Estimates for ideal, clean interfaces

crystal & functional & remark & work of separation [J/m^2] \\
\hline
R-3c Zr3O(10-11) on Pm-3m NdHg(110) & ML-r²SCAN+rVV10 & - & 2.38 \\
NiMnSb(100) (F$\bar{4}$3m) on top of KNdS$_{2}$(0001) (R$\bar{3}$m) & ML-r²SCAN+rVV10 & this method failed a lab check: work of separation & 0.4 \\
Au(100) (Fm$\bar{3}$m) on top of CsH(110) (Fm$\bar{3}$m) & ML-r²SCAN+rVV10 & this method failed a lab check: work of separation & 1.1 \\
ScB$_{2}$(0001) (P6/mmm) on top of Pd(100) (Fm$\bar{3}$m) & ML-r²SCAN+rVV10 & - & 5.38 \\
KTbS$_{2}$(0001) (R$\bar{3}$m) on top of CaZn$_{2}$P$_{2}$(0001) (P$\bar{3}$m1) & ML-r²SCAN+rVV10 & - & 0.33 \\
MgSe$_{2}$(110) (Pa$\bar{3}$) on top of Li$_{2}$AgSb(110) (F$\bar{4}$3m) & ML-r²SCAN+rVV10 & - & 1.28 \\
Li$_{2}$Te(110) (Fm$\bar{3}$m) on top of Ca$_{4}$P$_{2}$O(001) (I4/mmm) & ML-r²SCAN+rVV10 & - & 0.72 \\
CuAl$_{2}$(101) (I4/mcm) on top of InSbS$_{3}$(001) (Pnma) & ML-r²SCAN+rVV10 & this method failed a lab check: work of separation & 0.84 \\
InVO$_{4}$(010) (Cmcm) on top of Mg$_{3}$Sb$_{2}$(10$\bar{1}$1) (P$\bar{3}$m1) & ML-r²SCAN+rVV10 & - & 0.92 \\
P63/mmc ScTe(10-11) on P-6m2 TaN(10-10) & ML-r²SCAN+rVV10 & - & 1.97 \\
interface between Ir(001) and trigonal boria-type B$_{2}$O$_{3}$(01$\bar{1}$1) & ML-r²SCAN+rVV10 & this method failed a lab check: a work of adhesion's change between two substrates & 0.48 \\
NbAs(001) (I4$_{1}$md) on top of SrO(100) (Fm$\bar{3}$m) & ML-r²SCAN+rVV10 & this method failed a lab check: work of separation & 1.26 \\
ThRh$_{3}$(111) (Pm$\bar{3}$m) on top of CuAu$_{3}$(111) (Pm$\bar{3}$m) & ML-r²SCAN+rVV10 & - & 3.19 \\
Fd-3m Fe3O4(100) on P-43m Cu3TaSe4(110) & ML-r²SCAN+rVV10 & this method failed a lab check: work of separation & 0.72 \\
P6/mmm TaB2(10-11) on C2/m BaBiO3(111) & ML-r²SCAN+rVV10 & this method failed a lab check: work of separation & 2.83 \\
Fd-3m ZrW2(111) on Im-3m Ta(110) & ML-r²SCAN+rVV10 & - & 6.05 \\
Pm-3m Pd3Sn(110) on I-42d CuAlS2(101) & ML-r²SCAN+rVV10 & this method failed a lab check: work of separation & 1.52 \\
TaSi$_{2}$(10$\bar{1}$0) (P6$_{4}$22) on top of Nb$_{2}$B$_{3}$(010) (Cmcm) & ML-r²SCAN+rVV10 & - & 3.97 \\
MgSb$_{2}$O$_{6}$(100) (P4$_{2}$/mnm) on top of NaBr(100) (Fm$\bar{3}$m) & ML-r²SCAN+rVV10 & - & 0.36 \\
Ti$_{3}$Se$_{4}$(10$\bar{1}$0) (P6$_{3}$/m) on top of NiSb(0001) (P6$_{3}$/mmc) & ML-r²SCAN+rVV10 & - & 2.07 \\
HfO$_{2}$(110) (Pca2$_{1}$) on top of SrGd$_{2}$O$_{4}$(001) (Pnma) & ML-r²SCAN+rVV10 & - & 1.83 \\
interface between Ce(111) and anti-rutile-type Ti$_{2}$N(110) & ML-r²SCAN+rVV10 & this method has passed no lab check, and failed one on pairs that react & 2.89 \\
YGa$_{2}$(10$\bar{1}$1) (P6/mmm) on top of Pt$_{2}$Ge(10$\bar{1}$1) (P$\bar{6}$2m) & ML-r²SCAN+rVV10 & - & 3.01 \\
P4/mbm Hf3Ge2(110) on P42/mnm RuIn3(101) & ML-r²SCAN+rVV10 & this method failed a lab check: work of separation & 3.1 \\